| Formula | Space group | Method | Elastic stiffness constant C$_{33}$ [GPa] |
|---|---|---|---|
| Ga$_2$Fe$_{10}$Si$_3$Ru$_5$ | I4/mmm, #139 | ML-r2SCAN meta-GGA | 289 |